These calculated values have been blurred a little, so none is exact

formula, space group, case, method, remark, result
AlAs, F-43m, "S migration by the vacancy mechanism, zinc-blende, on As's site, paired with a vacancy of As, charge -2", approximate HSE06, -, kinetic barrier to long-range diffusion (in all three dimensions) 2.8 eV
quartz-type GeO2, -, Pd atom at an interstitial site [0], approximate HSE06, -, migration energy (along [0 0 1]) 0.17 eV
2H-MoS2, P63/mmc, nearest-neighbour pair of the Cl_S substitutional defect and W substituting for Mo, approximate HSE06, -, fixed-charge binding energy (q = 0) 0.2 eV
bixbyite Sc2O3, -, "mobile interstitial Fe in the +3 charge state, unpaired electrons: 5", approximate HSE06, -, diffusion barrier (in all three dimensions) 1.24 eV
HfO2, -, "Mn interstitial [0], polar orthorhombic, unpaired electrons: 1", approximate r2SCAN, "If the spin changes on the way, to 3 unpaired electrons, the barrier in r2SCAN could be as low as 1.61 eV; If the spin changes on the way, to 3 unpaired electrons, the barrier in HSE06 could be as low as 1.47 eV", migration energy (along [0 0 1]) 2.01 eV
diamond cubic Si, -, Te substituting for Si with the Se_Si substitutional defect as its nearest neighbour, approximate HSE06, -, +1/0 thermodynamic level (from VBM) 0.95 eV
zinc-blende ZnTe, -, interstitial Na atoms [+1], approximate HSE06, -, hopping barrier for long-range diffusion (in all three dimensions) 1.33 eV
4H-SiC, -, B on C's site next to B on Si's site, approximate HSE06, at or just beyond a band edge in HSE06, transition level above valence band (+1/0) -0.07 eV
beta-Si3N4, P63/m, nearest-neighbor pair of a vacant silicon site and the nitrogen vacancy, approximate HSE06, v_N–v_Si(-4) may not be converged; at or just beyond a band edge in HSE06, transition level above valence band (-3/-4) 5.88 eV
diamond-cubic Ge, Fd-3m, complex of In substituting for Ge and In on the Ge sublattice at nearest-neighbour separation, approximate HSE06, -, binding energy when E_F lies at the conduction band's bottom -0.92 eV
SiO2, -, "N interstitial carrying total charge -1, α-quartz", approximate r2SCAN, "The lowest form's or the saddle's largest moves, in the smaller cell and then in HSE06, add up to over 0.8 Å, so HSE06's value is less sure", kinetic barrier to long-range diffusion (in all three dimensions) 1.19 eV
monoclinic ZrO2, -, vacancy-mediated Ti_Zr (V_Zr partner) [-4], approximate r2SCAN, -, migration barrier (along [0 0 1]) 2.07 eV
zinc-blende GaP, -, N on the P sublattice immediately neighbouring a single H interstitial, approximate HSE06, -, energy of the 0/-1 transition above the valence band top 1.93 eV
rhombohedral LaAlO3, -, Si on Al's site next to a vacancy of O, approximate HSE06, -, "complex binding energy, Si_Al(+1) + v_O(+1) → Si_Al–v_O(+2) 0.13 eV"
ZB InP, -, Sn substituting for In paired with Sn in place of one In atom, approximate HSE06, -, binding energy for E_F pinned at the valence band's top -0.13 eV
zinc-blende SiGe, -, "missing Ge atom, an ordered alloy", approximate HSE06, v_Ge(-2) can rearrange into a lower defect; v_Ge(-3) can rearrange into a lower defect, position of the -2/-3 level above the VBM 1.09 eV
Ta, Im-3m, "Mo migration by the vacancy mechanism, bcc, on Ta's site, paired with a vacancy of Ta", approximate r2SCAN, -, rate-limiting migration barrier (in all three dimensions) 1.43 eV
Y2O3, Ia-3, "interstitial Sb, q = +5, bixbyite", approximate r2SCAN, "r2SCAN's barrier changed by -0.42 eV from the smaller supercell to the larger, so it may not be converged in the cell's size; In r2SCAN a form with the displaced host atom further from the guest, or the host further rearranged, lies up to 0.3 eV below the lowest compact form", migration enthalpy (in all three dimensions) 2.18 eV
WS2, -, "Ca(i)(+2), bulk 2H", approximate r2SCAN, "r2SCAN's barrier changed by -0.29 eV from the smaller supercell to the larger, so it may not be converged in the cell's size", migration enthalpy (within the (0 0 1) plane) 1.44 eV
h-BN, P63/mmc, "complex of Si replacing a B atom and an extra, interstitial H atom", approximate HSE06, -, +2/0 thermodynamic level (from VBM) 1.39 eV
hexagonal GaN, -, Ca on Ga's site next to interstitial F, approximate HSE06, Ca_Ga–F_i can rearrange into a lower defect; F_i can rearrange into a lower defect, binding energy (attraction positive) for Ca_Ga(-1) + F_i(0) → Ca_Ga–F_i(-1) 0.83 eV
zinc-blende BAs, -, C in interstitial configuration [-2], approximate HSE06, -, migration barrier (at least along [0 0 1]) 1.67 eV
sinoite (Si2N2O), -, complex of aluminum replacing a silicon atom and carbon on the nitrogen site, approximate HSE06, -, neutral-state association energy 0.79 eV
Rh, Fm-3m, "Al(Rh) diffusing via V(Rh), fcc", approximate r2SCAN, -, migration enthalpy (in all three dimensions) 1.75 eV